compound & symmetry & functional & reflectance (λ = 650 nm) [%] \\
\hline
GaRu3Ba3 & Cmcm & ML-r2SCAN & 51 \\
Au13Al22Sr3 & P4/mbm & ML-r2SCAN & 59 \\
BiAg4Sr & F-43m & ML-r2SCAN & 61 \\
CuMgAl2 & P4/mmm & ML-r2SCAN & 77 \\
Zn2IrMgLa & P4/mmm & ML-r2SCAN & 40 \\
IrRhZrSc & P4mm & ML-r2SCAN & 53 \\
Pd3Sc2Mg & P4/mmm & ML-r2SCAN & 64 \\
SnGa3Ir4La2 & P-4m2 & ML-r2SCAN & 54 \\
V4TiTa & Cmmm & ML-r2SCAN & 55 \\
BiHf2 & Pnma & ML-r2SCAN & 52 \\
Mn3Mg2Y3Si52 & P-3m1 & ML-r2SCAN & 43 \\
Rh35Ni21Al8 & I4mm & ML-r2SCAN & 71 \\